Estimates, from a fitted model

GdSe₃Yb displays an ML-estimated formation enthalpy of -2.01 eV/atom.
In the case of La₂O₄Zn, the room-temperature ML-estimated formation enthalpy is -3.16 eV/atom.
props['AgDySe₂']['ML-estimated formation enthalpy'] = '-1.36 eV/atom'
Using Br₉EuPd₃? Its ML-estimated enthalpy of formation ΔH_f is -0.88 eV/at..
FeGa₂ — ML-estimated enthalpy of formation: -0.13 eV/atom
At 300 K, Cr₅Pb₆Pd has an ML-estimated enthalpy of formation from the elements of 0.15 eV/atom.
Table 1. Selected properties of Ho2Se3. ML-estimated formation enthalpy: -2.0 eV per atom
The ML-estimated formation enthalpy of H₂K has a value of -0.22 eV atom⁻¹.